In₂LaAlS₆ (#11), (001) slab, from the bulk band edges | ML-r²SCAN+rVV10 | ionization potential 6.57 eV
In₂Se₅ (#5), (100) slab, from the bulk band edges | ML-HSE | ionization potential 6.07 eV